barium tin sulfide BaSnS₃ in Pnma, orthorhombic, Sb-for-Sn substitution (Sb(Sn)) | ML-r²SCAN+rVV10 with HSE06 band edges (remark: further charges may be stable) | donor level (0/+1) above Ev 1.00 eV
C₁₇H₁₄ClNO(101) surface in P2₁, monoclinic | ML-r²SCAN+rVV10 | IP 5.47 eV
Sr₂GeS₄(110) surface in Ama2, orthorhombic | ML-r²SCAN | IP 6.49 eV
BiAgCuTa₄O₁₄ in P3̄1c, trigonal | ML-r²SCAN | electron effective mass m* 1.89 m₀